A fitted model's guesses (not simulated directly):

Crystal, Symmetry, Theory, Estimated VBM–CBM gap [eV]
AuScZrC, P63/mmc, ML-r2SCAN meta-GGA, 0.00
Mg3Mn5CuSe12, I-42m, ML-r2SCAN meta-GGA, 0.00